Estimated by a model fitted to DFT

formula  symmetry  case  method  remark  result
sinoite (disilicon dinitride oxide)  -  substitutional tellurium on the oxygen site paired with substitutional chlorine on the oxygen site (Te(O)–Cl(O))  ML-hybrid DFT (HSE06)  -  pair binding energy (energy cost of separating the pair) for Fermi energy at mid-gap 0.23 eV
silicon-I  -  copper in an interstitial position paired with a substitutional phosphorus dopant (Cu(i)–P(Si))  estimated hybrid DFT (HSE06)  shallow levels aren't counted  (+2/+1) CTL below the CBM 0.61 eV
wurtzite beryllium oxide  P6_3mc  Fe(i) diffusion, 3+ charge state  ML-hybrid DFT (HSE06)  -  migration barrier 1.79 eV
cubic scandium oxide  Ia-3  vacant scandium site paired with substitutional iron on the scandium site (Va(Sc)–Fe(Sc))  estimated hybrid DFT (HSE06)  shallow levels aren't counted  (+2/+1) CTL above the VBM 0.62 eV
θ-alumina  C2/m  Cr(i) diffusion, 2+ charge state  ML-estimated DFT (r2SCAN)  -  migration barrier 0.72 eV
monoclinic HfO2  P21/c  W on Hf's site next to interstitial Cu  ML-estimated hybrid DFT (HSE06)  -  pair binding energy (energy cost of separating the pair) for neutral defects 0.96 eV
beta-gallium oxide  -  nickel in an interstitial position paired with substitutional zirconium on the gallium site (Ni(i)–Zr(Ga))  surrogate hybrid DFT (HSE06)  -  pair binding energy (energy cost of separating the pair) for Fermi energy at the conduction band edge 0.07 eV
2H-molybdenum disulfide  -  iron in an interstitial position paired with substitutional tin on the molybdenum site (Fe(i)–Sn(Mo))  ML-hybrid DFT (HSE06)  -  pair binding energy (energy cost of separating the pair) for Fermi energy at the conduction band edge 0.91 eV
fluorite calcium fluoride  -  potassium in an interstitial position paired with substitutional tin on the calcium site (K(i)–Sn(Ca))  ML-hybrid DFT (HSE06)  -  pair binding energy (energy cost of separating the pair) for neutral defects 1.82 eV
wurtzite gallium nitride  -  copper in an interstitial position paired with substitutional indium on the gallium site (Cu(i)–In(Ga))  ML-hybrid DFT (HSE06)  -  pair binding energy (energy cost of separating the pair) for In(Ga)⁰ + Cu(i)⁺² ⇌ (In(Ga)–Cu(i))⁺² 0.04 eV
zinc-blende aluminum arsenide  F-43m  Sb(i) diffusion, 1- charge state  ML-predicted DFT (r2SCAN)  -  migration barrier 0.94 eV
4H-silicon carbide  -  vacant silicon site paired with substitutional gold on the carbon site (Va(Si)–Au(C))  ML-predicted hybrid DFT (HSE06)  -  pair binding energy (energy cost of separating the pair) for Au(C)⁰ + Va(Si)⁻¹ ⇌ (Au(C)–Va(Si))⁻¹ 4.46 eV